README: all listed values are machine-learned estimates of what the stated method would give and should not be cited as calculations or measurements. Some random noise has been added.

The ML-HSE06 result for the stepwise interstitial binding energy of Cr at an interstitial site trapped by the dopant-decorated vacancy Sn2V in Si (Fd-3m) (remark: all defects neutral) is about 2.41 eV.
The ML-HSE06 functional places the binding energy (cost of moving the two defects far apart, all species neutral) for the nearest-neighbour pair of Ti substituting for Ge and the Re_Ge substitutional defect in Ge at 1.0 eV.
At the ML-r2SCAN level, the segregation energy (minimum dopant energy over interface sites minus its energy within the semiconductor) for the Al_i defect located at the Ge(111)/Ca5Si3 boundary (remark: an idealized interface) is -2.4 eV.
Estimated interfacial segregation energy (energy at the preferred interface site, taking the semiconductor interior as zero) for interstitial Cu at the junction of Na (bcc) and SiGe(001) (remark: an idealized interface) (ML-r2SCAN): about -1.1 eV.
Estimated relaxed film-substrate work of separation for BaF2(111) (fluorite structure) covered first with S at 9.1 atoms per nm² and then with In(101) (remark: not checked against measurements) (ML-r2SCAN): 0.23 J/m2.
In this work, the pair binding energy for the nearest-neighbour pair of one Ru atom in an interstitial position and Ba substituting for Ge in germanium (remark: all defects neutral) at the ML-HSE06 level is 2.2 eV.
In the ML-HSE06 description of vanadium at an interstitial site paired with the H_i defect at nearest-neighbour distance in In2O3 (Ia-3), the binding energy (drop in energy from two distant neutral defects to one neutral pair) is 0.7 eV.
Method: ML-r2SCAN; property: segregation energy (minimum dopant energy over interface sites minus its energy within the semiconductor); structure: the B_i defect in the interfacial region of Nb (bcc)/Si(110) (remark: an idealized interface); value: about -3.2 eV.
The ML-r2SCAN result for the interfacial work of separation (both surfaces relaxed, impurity retained by the one that binds it more strongly) of TiAl(101) deposited over an amount of Al equivalent to 0.60 ML on CaO(001) (rock salt structure) (remark: not checked against measurements) is about 0.9 J/m².
In this work, the bulk-to-interface segregation energy for an interstitial Ta atom at the interface that SiGe(110) forms with Y3Si5 (remark: an idealized interface) at the ML-r2SCAN level is -2.4 eV.
Question: For In(101) on baddeleyite-type ZrO2(111) with 0.75 ML of F where the two meet (remark: this method failed a lab check: a work of adhesion's change between two substrates), what is the work of adhesion (energy per area to part the interface into relaxed surfaces, leaving the impurity where the energy is lower) in ML-r2SCAN+rVV10? Answer: 1.5 J/m².
[ML-r2SCAN] The work of separation after relaxation for an overlayer of K(110) on rock salt-type TiC(110) with 9.3e14 atoms/cm² of O at the buried interface (remark: not checked against measurements) is 1.8 J/m².
Density functional theory with ML-r2SCAN puts the interfacial segregation energy (energy at the preferred interface site, taking the semiconductor interior as zero) for W at an interstitial site placed at the ScRh3-on-Si(001) interface (remark: an idealized interface) at about -2.9 eV.
